Values estimated by a neural network for materials that may not exist (not simulated directly).

Q: What does ML-r2SCAN+rVV10 with HSE06 band edges give for Mg (0001) bonded to rhombohedral trifluoride-structured AlF₃ (011̄2)?
A: The electron injection barrier is 1.95 eV.

Task: estimate the ML-r2SCAN+rVV10 with HSE06 band edges result for Ba (110) bonded to Zr-terminated orthorhombic perovskite-structured SrZrO₃ (010).
Answer: electron injection barrier 0.31 eV

Q: What does ML-r2SCAN+rVV10 with HSE06 band edges give for Sn (100) bonded to scheelite-structured CaWO₄ (001)?
A: The electron injection barrier is 1.16 eV.

Q: What does ML-r2SCAN+rVV10 with HSE06 band edges give for Tl (0001) bonded to zircon-structured ScPO₄ (100)?
A: The electron injection barrier is 1.56 eV.

Q: What does ML-r2SCAN+rVV10 with HSE06 band edges give for Fe (110) bonded to rock salt-structured NaF (001)?
A: The electron injection barrier is 3.39 eV.

Q: What does ML-r2SCAN+rVV10 with HSE06 band edges give for CuZn (110) bonded to rock salt-structured KCl (001)?
A: The electron injection barrier is 3.38 eV.

Task: estimate the ML-r2SCAN+rVV10 with HSE06 band edges result for CuPd (110) bonded to fluorite-structured SrF₂ (111).
Answer: electron injection barrier 3.90 eV

Task: estimate the ML-r2SCAN+rVV10 with HSE06 band edges result for CuZn(110) on BaO(110) (rock salt structure).
Answer: electron injection barrier 0.77 eV

Q: What does ML-r2SCAN+rVV10 with HSE06 band edges give for Ni (111) bonded to baryte-structured BaSO₄ (001)?
A: The electron injection barrier is 4.10 eV.

Task: estimate the ML-r2SCAN+rVV10 with HSE06 band edges result for Hf (0001) bonded to rhombohedral trifluoride-structured AlF₃ (112̄0).
Answer: electron injection barrier 2.99 eV

Q: What does ML-r2SCAN+rVV10 with HSE06 band edges give for Pt₃Sn (111) bonded to rutile-structured SnO₂ (101)?
A: The electron injection barrier is 0.33 eV.

Task: estimate the ML-r2SCAN+rVV10 with HSE06 band edges result for Bi (0001) bonded to rutile-structured SnO₂ (100).
Answer: electron injection barrier -0.63 eV

Task: estimate the ML-r2SCAN+rVV10 with HSE06 band edges result for NiAl(110) on CaWO4(112) (scheelite structure).
Answer: electron injection barrier 1.17 eV

Q: What does ML-r2SCAN+rVV10 with HSE06 band edges give for Ta(110) on GeO2(101) (rutile structure)?
A: The electron injection barrier is 0.37 eV.

Task: estimate the ML-r2SCAN+rVV10 with HSE06 band edges result for W (110) bonded to rutile-structured SnO₂ (110).
Answer: electron injection barrier -0.35 eV

Task: estimate the ML-r2SCAN+rVV10 with HSE06 band edges result for Na (110) bonded to orthorhombic perovskite-structured NaTaO₃ (001).
Answer: electron injection barrier -0.21 eV

Q: What does ML-r2SCAN+rVV10 with HSE06 band edges give for Cu (001) bonded to rock salt-structured ScN (001)?
A: The electron injection barrier is -0.18 eV.

Q: What does ML-r2SCAN+rVV10 with HSE06 band edges give for Re (0001) bonded to bixbyite-structured Y₂O₃ (110)?
A: The electron injection barrier is 2.15 eV.

Q: What does ML-r2SCAN+rVV10 with HSE06 band edges give for Sn (100) bonded to Zr-terminated orthorhombic perovskite-structured SrZrO₃ (101)?
A: The electron injection barrier is 1.78 eV.

Q: What does ML-r2SCAN+rVV10 with HSE06 band edges give for Ti (0001) bonded to cubic perovskite-structured KMgF₃ (110)?
A: The electron injection barrier is 2.60 eV.

Q: What does ML-r2SCAN+rVV10 with HSE06 band edges give for Cu (111) bonded to ZrO₂ (110) (polar orthorhombic hafnia type)?
A: The electron injection barrier is 2.25 eV.

Task: estimate the ML-r2SCAN+rVV10 with HSE06 band edges result for CoAl(110) on In2O3(11−20) (corundum structure).
Answer: electron injection barrier -0.66 eV

Task: estimate the ML-r2SCAN+rVV10 with HSE06 band edges result for CuAu (101) bonded to orthorhombic perovskite-structured NaTaO₃ (120).
Answer: electron injection barrier 0.38 eV

Q: What does ML-r2SCAN+rVV10 with HSE06 band edges give for Cd (0001) bonded to BN (110) (zinc blende type)?
A: The electron injection barrier is 1.84 eV.